Estimated by a model fitted to DFT

We ran surrogate r2SCAN on the interstitial Hf atom carrying total charge 0 in Al2O3 (corundum) and found that its migration barrier is 2.35 eV.
We ran ML-predicted r2SCAN on diffusing Ca interstitials carrying total charge +2 in SiC [F-43m] (3C) and found that its energy barrier for diffusion (excluding formation) is 2.25 eV.
When the Re_Hf-Si_Hf complex in monoclinic HfO2 [P21/c] is calculated with surrogate HSE06, the stabilization energy of the pair in Re_Hf(+1) + Si_Hf(0) → Re_Hf–Si_Hf(+1) is 0.28 eV.